Neural-network predictions for known or invented materials:

Si0.375Ge0.625/Si0.75Ge0.25 on Si0.25Ge0.75(001) by ML-HSE06 + spin-orbit coupling (remark: this method failed a lab check) → conduction band offset (Si0.75Ge0.25 relative to Si0.375Ge0.625) -0.37 eV
tetragonal praseodymium disilicide(101) (I41/amd, No. 141) by ML-DFT-r2SCAN → vacuum work function 2.76 eV
tetragonal Ba4SbAl5RuO16(100) (I-4m2, No. 119) by ML-DFT-r2SCAN → surface energy 1.17 J m⁻²
CsCu2Au3 (P6/mmm) by ML-DFT-r2SCAN → room-temperature resistivity 15.2 μΩ cm